Output of a DFT surrogate for real and hypothetical materials (not calculations)

When interstitial Zn in ZnGe2B12 in Pnma is calculated with ML-hybrid DFT (HSE06) (remark: further charges may be stable), the (1+/0) thermodynamic transition level above the valence band edge is 1.76 eV. We ran ML-r2SCAN+rVV10 on amorphous Ta97Ga3 oxide (remark: a learned potential made the glass) and found that its elastic modulus is 91 GPa. When a-Ge12Te88 (at.%) is calculated with an ML model of a learned potential, the mass density (ρ) is 5.57 g/cm³. When the (211) surface of Y2Au in I4/mcm is calculated with ML-DFT (r2SCAN), the workfunction is 3.32 eV. We ran ML-DFT (r2SCAN) on CaPt2Mg in Pmmn and found that its modulus of rigidity is 31.5 GPa. We ran ML-r2SCAN+rVV10 with HSE06 band edges on the hexagonal niobium nitride (10-10)/zinc tin arsenide (110) contact (remark: this method failed a lab check) and found that its n-type barrier height is 0.12 eV. When substitutional vanadium on the As site in BaBe2As2 in I4/mmm is calculated with ML-DD-RSH-CAM (remark: further charges may be stable), the (0/1−) thermodynamic transition level above the valence band edge is 0.67 eV. When RbGdF4 in P4/mmm is calculated with ML-DFT (r2SCAN), the estimated energy band gap is 6.09 eV. We ran ML-r2SCAN+rVV10 on a neutral Ca vacancy in Ca2MnZnBi4 in I-4m2 (Ca-rich) and found that its ΔE_f is 2.90 eV. When Co21Sn2B6 in Fm-3m is calculated with ML-DFT (PBEsol), the ρ(300 K) is 64 μΩ·cm. We ran ML-DFT (r2SCAN) on phosphorus in copper at 750 K and found that its ΔG_seg at grain boundaries is -0.84 eV. We ran ML-r2SCAN+rVV10 with HSE06 band edges on substitutional P on the S site in KTbS2 in R-3m (Δμ at the growth limit of lowest defect ΔH_f) (remark: further charges may be stable) and found that its energy of defect formation with the Fermi level at the gap centre is 1.33 eV. We ran ML-r2SCAN with HSE06's shift on amorphous Si69Ba31 oxynitride with 21% N (remark: a learned potential made the glass; this method failed a lab check) and found that its estimated Tauc gap energy E_T is 5.16 eV. We ran an ML model of the study of a defect (r2SCAN, against HSE06's band edges, with one trapped carrier's self-interaction removed) on a Li interstitial defect in GeSe2 (germanium diselenide) in Fdd2 (remark: further charges may be stable) and found that its defect formation energy (DFE) with E_F at the center of the band gap, under defect-favoring growth conditions is 0.34 eV. We ran ML-DFT (r2SCAN) on Sc3Bi2Te in C2/m and found that its plasma frequency is 3.40 eV. We ran an ML model of a dielectric-dependent hybrid with spin–orbit coupling on the β-Al0.25In0.5Ga1.25O3–β-(AlxIn1−x)2O3 (x = 0.75) heterointerface, strained to β-Ga2O3 (010) (remark: this method failed a lab check) and found that its conduction band offset ΔE_c (positive if lower in β-Al0.25In0.5Ga1.25O3) is 1.13 eV. When a-TiO2–SiO2–In2O3 (68.8 mol% TiO2, 25.4 mol% SiO2, 5.8 mol% In2O3) is calculated with ML-r2SCAN+rVV10 (remark: a learned potential made the glass), the formation energy E_f is -3.07 eV/atom. When PPt2S3 in P-3m1 is calculated with ML-DFT (r2SCAN), the plasma frequency is 3.08 eV. We ran ML-r2SCAN+D3 on a-Ge18Si13As30S39 (at.%) (remark: a learned potential made the glass) and found that its energy of formation is -0.21 eV/atom. When hexagonal gallium nitride (10-10) on an aluminum arsenide (111)A substrate is calculated with ML-r2SCAN+rVV10 (remark: this method failed a lab check), the work of separation W_sep is 1.96 J m-2. When Pt6GaIn in P4/mmm is calculated with ML-DFT (r2SCAN), the estimated energy band gap is 0.00 eV. We ran ML-r2SCAN+rVV10 with HSE06 band edges on Pm-3m YbIn(111) on P4/nmm NaMgAs(001) (remark: this method failed a lab check) and found that its n-type barrier height is 0.21 eV. We ran ML-hybrid DFT (HSE06) on substitutional Si on the B site in GaAlBN3 in P21 (remark: further charges may be stable) and found that its (1+/0) thermodynamic transition level above the valence band edge is 4.06 eV. We ran ML-r2SCAN+rVV10 with HSE06 band edges on MoSSe monolayer (S side down)/arsenic(0001) (remark: this method failed a lab check) and found that its n-type barrier height is 0.17 eV.